Properties predicted by machine learning for possibly hypothetical materials (not simulated directly)

Compound; Space group; Theory; Polaronic binding energy of a conduction electron [meV]
monoclinic Ca2Zr3O8; C2/m; ML-r²SCAN; 245
Fr3Ba2F7; P1; ML-r2SCAN+rVV10 and r2SCAN; 154
tetragonal PrBi2Se4Cl; P4/mmm; ML-r²SCAN; 19
Sr9B3As5Se2O20; C2/c; ML-r²SCAN; 185
Na4TeO5; C2/c; ML-r²SCAN; 147
monoclinic LuGa2AlO6; C2/c; ML-r²SCAN; 116
KNa2ScO3; Pmmn; ML-r²SCAN; 149
tetragonal Rb2CdBr4; I4/mmm; ML-r2SCAN+rVV10 and r2SCAN; 70
Sr3Ti4ZnCu2O13; Imma; ML-r²SCAN; 189
half-Heusler LiAlSi; -; ML-r²SCAN; 6
rhombohedral ZnB2S4; R-3; ML-r²SCAN; 45
cubic Dy3ScS6; Ia-3; ML-r²SCAN; 66
tetragonal Ga4SnN2S; I-42m; ML-r2SCAN+rVV10 and r2SCAN; 12
monoclinic CsBiO2; C2/c; ML-r²SCAN; 133
triclinic Na2BiSbSe4; P-1; ML-r2SCAN+rVV10 and r2SCAN; 26
ZnGe2S2O6F6; R-3; ML-r2SCAN+rVV10 and r2SCAN; 211
rhombohedral BaCaNF; R3m; ML-r²SCAN; 109
orthorhombic ZnInON; Pca2_1; ML-r²SCAN; 21
hexagonal In4TeSO3; P6_3mc; ML-r2SCAN+rVV10 and r2SCAN; 23
NbXeN4O4F7; Pmna; ML-r2SCAN+rVV10 and r2SCAN; 292
orthorhombic BaIn3SbS7; Fddd; ML-r²SCAN; 54
orthorhombic Pr2P4O13; C222_1; ML-r²SCAN; 186
rhombohedral Ba2Sr3Au2O8; R-3; ML-r²SCAN; 169
rhombohedral SrZr(BO3)2; R-3; ML-r²SCAN; 337